Estimates, from a fitted model

Columns: ML-estimated volume per atom [Å³ per atom]; ML-estimated bulk modulus B [gigapascals]; ML-estimated energy of formation [eV atom⁻¹]
Ti2O2F3, 12.29, 83, -3.5
NdAs0.05P0.95, 25.0, 87, -1.7
Cu2S4Sn, 19.36, 70, -0.40
Cs2O16S2Se3, 16.88, 18.9, -1.2
B2BaCo2, 15.66, 77, -0.27
BrH4MoNO6, 12.31, 20.2, -0.9
Ca2Ge2.94Si0.06O8, 11.61, 152, -2.5
BeEr2MgS7Zn2, 20.0, 69, -1.6
Ag2C4P2O7BrH10 (P-1), 11.16, 18.6, -0.78
B2Cu2Se5, 18.32, 61, -0.25
Cd2GeLa2O7, 14.49, 124, -2.6
Mg4O10Sc3Y, 11.17, 155, -3.5
CuH2C6SO4, 12.27, 19.1, -0.38
Cl16H14O20Pb21, 18.49, 31.2, -1.2
GeAl4O4H10, 10.85, 27.6, -1.2
KYO2 (I41/amd), 15.87, 86, -3.1
As4BaHfTl2, 27.9, 41.7, -0.58
Ag4CrNd2NiSi4, 17.68, 104, -0.41
H4C3SBr2O3, 14.31, 9.3, -0.38
Sr6FeCoSn4, 31.3, 39.9, -0.54
clathrate-II CsGe17Na2, 23.3, 55, -0.05
Mn2Sr, 22.9, 45.3, 0.09
SnAs2H5C3I3, 21.7, 9.4, -0.02
Ho3Ca3YbO9, 14.03, 128, -3.7